Compound & Symmetry & System & Theory & CO adsorption energy (RPBE) [eV] \\
\hline
tetragonal Pd$_5$Pt$_4$ & I4/mmm & (101) surface & ML-RPBE & -1.73 \\